Surrogate-model predictions

P63mc ZnO(0001)A on F-43m BP(111)B | ML-predicted r²SCAN+rVV10 | work of separation: 3.75 J/m^2
orthorhombic SrY2O4 (001) with a tetragonal WSi2 (001) overlayer | ML-predicted r²SCAN+rVV10 (remark: this method failed a lab check: work of separation) | work of separation: 1.77 J/m^2
cubic Al (111) with a tetragonal Ta2B (001) overlayer | ML-predicted r²SCAN+rVV10 | work of separation: 3.67 J/m^2
Sr (111) in contact with β-NaFeO2-structured LiGaO2 (010) | ML-predicted r²SCAN+rVV10 (remark: this method failed a lab check: a work of adhesion's change between two substrates) | work of separation: 2.02 J/m^2
hexagonal NbSi2 (10-10) with a tetragonal FePt (101) overlayer | ML-predicted r²SCAN+rVV10 | work of separation: 3.63 J/m^2
cubic CsCl (110) with a tetragonal Sn (100) overlayer | ML-predicted r²SCAN+rVV10 (remark: this method failed a lab check: work of separation) | work of separation: 0.26 J/m^2
I4/mcm Hf2Si(001) on F-43m HfPdSn(100) | ML-predicted r²SCAN+rVV10 (remark: this method failed a lab check: work of separation) | work of separation: 3.28 J/m^2
rhombohedral BaTiO3 (11-20) with an orthorhombic Ca2SnO4 (101) overlayer | ML-predicted r²SCAN+rVV10 | work of separation: 1.09 J/m^2